Compound  Symmetry  Case  Method  Ionisation energy [eV]
KSrI3  R3c  (13-41) surface, from the bulk band edges  ML-r2SCAN meta-GGA  6.64
monoclinic Cu<sub>2</sub>WO<sub>4</sub>  P2/c, monoclinic  (11-1) face, from the bulk band edges  ML-HSE06 hybrid DFT  6.27